Machine-learning estimates, not calculations

the silver bromide (111)/KErS₂ (0001) interface was studied in ML-predicted r²SCAN+rVV10, where its interfacial work of separation equals 1 J m⁻².

Within ML-predicted r²SCAN+rVV10, the SRO (010)/zinc selenide (100) interface (remark: this method failed a lab check: work of separation) is found to have an interfacial work of separation of 1.5 J m⁻².